crystal & symmetry & case & theory & remark & result \\
\hline
triclinic Na4Ca3Sc3CrFeF24 & P-1 & - & ML-r2SCAN meta-GGA & - & static dielectric constant 8.1 \\
tetragonal ordered Hf0.2Ti0.8Ta & I4/m & - & ML-GGA-PBEsol & - & phonon-limited resistivity at 300 K 71 μΩ cm \\
rhombohedral ZnAlAsTe & R3m & - & ML-HSEsol & without LO-TO splitting & highest zone-center phonon 359 cm⁻¹ \\
trigonal Cs3GaSi4Te3As4 & P3 & - & ML-r2SCAN+rVV10 & without LO-TO splitting & highest zone-center phonon 545 cm⁻¹ \\
PdCu on Si(001), with segregated Ir & - & - & ML-r2SCAN with HSE06 band edges & this method failed a lab check & electron barrier 0.64 eV \\
Rh3Ir4Pt2 & C2/m & (20-1) surface & ML-r2SCAN meta-GGA & - & work function 5.27 eV \\
Al7GaN8 & Cm & - & ML-r2SCAN meta-GGA & - & mean linear thermal expansion at 300 K 3.1 ppm/K \\
YIr on Ga2AsSb(001) & - & - & ML-r2SCAN meta-GGA & - & interface energy -0.24 J/m² \\